Estimates, from a fitted model

# ML-estimated band gap [eV]; ML-estimated atomic volume [Å³]; ML-estimated Debye temperature Θ_D [K]; ML-estimated dielectric constant; ML-estimated thermal conductivity κ [W/(m K)]
Li3Ga3N4: 3.27 10.29 632 11 13.7
O6RbScTe2: 3.92 17.32 261 12 1.36
La0.9Bi0.1CrO3: 2.67 11.88 507 28 3.71
Tl3Sb2Cl9: 2.97 29.7 142 24 0.427
BaLa2GeO6: 4.78 15.47 380 20 2.18
In32Ir6Se21: 0.92 24.8 194 22 1.07
Fe2CuCl8: 1.98 23.7 186 6.3 1.76
NaFeAs2O7: 2.42 12.61 429 10 3.93